Estimated by a model fitted to DFT

Within ML-predicted HSE06, phosphorus in place of one gallium atom beside hafnium on the gallium site in wurtzite GaN (space group P63mc) is found to have a binding energy (positive if they attract) (between neutral defects) of 0.61 eV.